Rough figures, taken from calculations and perturbed at random

We ran approximate HSE06 on Be substituting for Ga next to a Si atom occupying a Ga site in zinc-blende GaAs and found that its binding energy (positive if they attract) (between neutral defects) is 1.52 eV.
When one Sc atom in place of a host Hf atom with Ti substituting for Hf as its nearest neighbour in ferroelectric orthorhombic HfO2 is calculated with approximate HSE06 (remark: the host may rearrange around Sc_Hf–Ti_Hf(+1); the host may rearrange around Sc_Hf(+1)), the binding energy of the +1 complex is 0.61 eV.
When the In-on-Ga substitution in the first coordination shell of the O-on-N substitution in wurtzite GaN is calculated with approximate HSE06, the binding energy evaluated at the conduction band's bottom is -0.05 eV.
We ran approximate HSE06 on a complex of a C_N substitution and a H_i interstitial in wurtzite AlN (space group P63mc) (remark: C_N–H_i(+4) may not be converged) and found that its binding energy (positive if they attract) (C_N(+3) + H_i(+1) → C_N–H_i(+4)) is 0.31 eV.
When the nearest-neighbour configuration of one C atom in place of a host Si atom and Ga occupying one Si site in 4H-SiC is calculated with approximate HSE06, the binding energy (positive if they attract) (C_Si(0) + Ga_Si(0) → C_Si–Ga_Si(0)) is 0.53 eV.
We ran approximate HSE06 on substitutional Be on the B site paired with the As-on-B substitution at nearest-neighbour distance in cubic BAs (space group F-43m) and found that its binding energy associated with As_B(+2) + Be_B(-1) → As_B–Be_B(+1) is 0.98 eV.
We ran approximate HSE06 on a C_Si substitution next to substitutional phosphorus on the germanium sublattice in zinc-blende SiGe (an ordered alloy) (remark: C_Si–P_Ge(-1) can rearrange into a lower defect; C_Si(0) can rearrange into a lower defect) and found that its stabilization energy of the pair in C_Si(0) + P_Ge(+1) + 2 e⁻ → C_Si–P_Ge(-1) is 0.44 eV.
We ran approximate HSE06 on a complex of the Nb-on-Zr substitution and C occupying one O site at nearest-neighbour separation in monoclinic ZrO2 and found that its binding energy (positive if they attract) (C_O(-2) + Nb_Zr(+1) → C_O–Nb_Zr(-1)) is 1.73 eV.
When titanium in place of one magnesium atom beside a lithium atom occupying a magnesium site in MgO (space group Fm-3m) is calculated with approximate HSE06, the binding energy (positive if they attract) (Li_Mg(-1) + Ti_Mg(0) → Li_Mg–Ti_Mg(-1)) is 0.19 eV.
We ran approximate HSE06 on the V_Mo defect in the first coordination shell of the C_S substitutional defect in bulk 2H-MoS2 (remark: C_S–v_Mo(-2) can rearrange into a lower defect; C_S–v_Mo can rearrange into a lower defect) and found that its binding energy (positive if they attract) (C_S(-1) + v_Mo(-1) → C_S–v_Mo(-2)) is 1.19 eV.
We ran approximate HSE06 on Al substituting for In and an interstitial H atom on neighbouring sites in bixbyite In2O3 (space group Ia-3) and found that its complex binding energy for total charge +1 is -0.08 eV.
We ran approximate HSE06 on an extra H atom between lattice sites directly beside a vacant O site in cubic Sc2O3 (space group Ia-3) and found that its equilibrium binding energy at the host's own trapped hole's level is -0.4 eV.
We ran approximate HSE06 on gallium replacing a zinc atom next to hafnium in place of one indium atom in InGaZnO4 (space group P2/m) (an ordered alloy) and found that its pair binding energy (Ga_Zn(+1) + Hf_In(+1) → Ga_Zn–Hf_In(+2)) is -0.36 eV.
When P substituting for Si beside B in place of one Si atom in β-Si3N4 is calculated with approximate HSE06, the E_B (neutral) is 4.51 eV.
We ran approximate HSE06 on a complex of an In atom occupying a Si site and Zn in place of one Si atom in c-Si and found that its pair binding energy (In_Si(-1) + Zn_Si(0) → In_Si–Zn_Si(-1)) is 1.44 eV.
When the first-neighbour pair formed by substitutional Mg on the B site and one Mg atom in place of a host B atom in h-BN (space group P63/mmc) is calculated with approximate HSE06 (remark: Mg_B–Mg_B can rearrange into a lower defect), the binding energy when E_F lies at the conduction band's bottom is 0.74 eV.
When the nearest-neighbour pair of interstitial H and substitutional S on the As site in CuAu-I ordered InGaAs2 (space group P-4m2) (an ordered alloy) is calculated with approximate HSE06, the complex binding energy, S_As(+1) + H_i(+1) → S_As–H_i(+2) is -0.17 eV.
When the 1NN complex of the Ga-on-Ge substitution with Ga at a site normally held by Ge in rutile GeO2 is calculated with approximate HSE06, the binding energy with the Fermi level at the valence band's top is 0.3 eV.
We ran approximate HSE06 on a nearest-neighbor pair of lithium in place of one gallium atom and iron on the gallium site in β-Ga2O3 and found that its neutral-state association energy is -0.14 eV.
We ran approximate HSE06 on a F_O substitution paired with La substituting for Hf in Hf0.5Zr0.5O2 in hafnia's polar orthorhombic form, with Hf and Zr in alternate (001) planes and found that its binding energy (positive if they attract) (F_O(+1) + La_Hf(-1) → F_O–La_Hf(0)) is 0.4 eV.
When Y on the Al sublattice with substitutional Ga on the Al site as its nearest neighbour in alpha-Al2O3 (space group R-3c) is calculated with approximate HSE06 (remark: some electrons of Ga_Al(-2) may be the host's own), the binding energy when E_F lies at the conduction band's bottom is 0.56 eV.
We ran approximate HSE06 on Cl on O's site next to a vacancy of O in wurtzite ZnO and found that its binding energy (positive if they attract) (between neutral defects) is 0 eV.
We ran approximate HSE06 on the C_Si-F_O pair in alpha-quartz SiO2 (space group P3221) (remark: the host may rearrange around F_O(0)) and found that its binding energy for C_Si(0) + F_O(0) → C_Si–F_O(0) is 2.32 eV.
We ran approximate HSE06 on O on the P sublattice as a nearest neighbour of a single O atom replacing P in zinc-blende GaP (remark: the host may rearrange around O_P–O_P(0)) and found that its binding energy for O_P(0) + O_P(0) → O_P–O_P(0) is 1.24 eV.